intermetallic CaPd4Zn5 in #123 was studied in ML-r²SCAN, where its predicted band-gap energy equals 0.00 eV.
A neutral Ga vacancy in SrGa2Sn3 in C2/m (Ga-rich) was studied in ML-r²SCAN, where its formation enthalpy equals 0.50 eV.
The V_Se defect in zinc cobalt selenide Zn7CoSe8 in #216 (optimal growth conditions for forming the defect) was studied in ML-r²SCAN with HSE06 band edges (remark: further charges may be stable), where its formation energy (E_F = E_g/2) equals 2.41 eV.
the a-Nb0.7B0.3O2.2–4H-SiC interface was studied in ML-r²SCAN with hybrid band edges (remark: a learned potential made the glass; this method failed a lab check), where its electron tunneling barrier equals -0.01 eV.
Within ML-r²SCAN+rVV10, Ge31Bi29O in #8 is found to have a modulus of rigidity of 18.4 GPa.
the Ir(P) alloy at 450 K was studied in ML-r²SCAN, where its intergranular segregation free energy equals -1.80 eV.
The (001) face of YRhBC in #129 was studied in ML-r²SCAN, where its surface energy equals 1.58 J/m².
Within an ML model of a dielectric-dependent hybrid+SOC, the interface of β-Al1.25In0.25Ga0.5O3 with β-Al0.5Ga1.5O3, (−201) orientation, at the in-plane lattice constant of β-In0.25Ga1.75O3 (remark: this method failed a lab check) is found to have a conduction band offset (β-Al0.5Ga1.5O3 relative to β-Al1.25In0.25Ga0.5O3) of -0.46 eV.
Within ML-r²SCAN, a neutral Au vacancy in MgAu5Zn in P4/mmm (Au-rich) is found to have a formation enthalpy of 0.51 eV.
Within ML-r²SCAN, Ra2SiO4 in #12 is found to have a predicted band-gap energy of 4.40 eV.
Within ML-r²SCAN, AgMn5 in P6/mmm (remark: without LO-TO splitting) is found to have a highest optical phonon frequency at Γ of 259 cm-1.
A dilute Cu impurity in Nb in #194 was studied in ML-r²SCAN, where its solution enthalpy referenced to the pure solute element equals 0.44 eV.